1. RuCa in contact with amorphous Al2O3: ML-r²SCAN (remark: a learned potential made the glass) unrelaxed work of separation 2.16 J/m²
2. Cd3Si in contact with amorphous SiO2: ML-r²SCAN (remark: a learned potential made the glass) unrelaxed work of separation 0.21 J/m²
3. Sn3Pb in contact with amorphous SiO2: ML-r²SCAN (remark: a learned potential made the glass) unrelaxed work of separation 0.06 J/m²
4. crystalline YTi in contact with amorphous ZrO2, with 2 interfacial O atoms per nm²: ML-r²SCAN (remark: a learned potential made the glass) unrelaxed work of separation 4.77 J/m²
5. RuSi in contact with amorphous ZrO2: ML-r²SCAN (remark: a learned potential made the glass) unrelaxed work of separation 1.51 J/m²
6. NbRe in contact with amorphous HfO2: ML-r²SCAN (remark: a learned potential made the glass) unrelaxed work of separation 3.08 J/m²
7. Tl3Au on amorphous Al2O3: ML-r²SCAN (remark: a learned potential made the glass) unrelaxed work of separation 0.32 J/m²
8. crystalline Nb3Pd in contact with amorphous SiO2: ML-r²SCAN (remark: a learned potential made the glass) unrelaxed work of separation 2.03 J/m²
9. crystalline Pt3Be in contact with amorphous HfO2, with 2 interfacial O atoms per nm²: ML-r²SCAN (remark: a learned potential made the glass) unrelaxed work of separation 2.45 J/m²
10. BaCo in contact with amorphous SiO2: ML-r²SCAN (remark: a learned potential made the glass) unrelaxed work of separation 2.20 J/m²
11. largely disordered La3Mo on amorphous ZrO2: ML-r²SCAN (remark: a learned potential made the glass) unrelaxed work of separation 4.17 J/m²
12. LaNi in contact with amorphous Al2O3, with 7 interfacial O atoms per nm²: ML-r²SCAN (remark: a learned potential made the glass) unrelaxed work of separation 2.66 J/m²